According to ML-r2SCAN with HSE06 band edges, Al_Zn in Ag2ZnIn2S5 in No. 8 (growth conditions giving the lowest defect formation energy) (remark: further charges may be stable) has a formation energy with Fermi level in mid gap of 0.1 eV.
According to ML-r2SCAN with HSE06 band edges, Ca_i in CaMgGe in No. 129 (growth conditions giving the lowest defect formation energy) (remark: further charges may be stable) has a formation energy with Fermi level in mid gap of 3.2 eV.